ML-DFT-HSE06 predicts that Fr₂MnF₆ (Fm3̄m) has a high-frequency relative permittivity of 2.27.

ML-DFT-r2SCAN gives Mg₂Ni₃Ge (P6₃/mmc) a resistivity ρ at 300 K of 15.8 uOhm cm.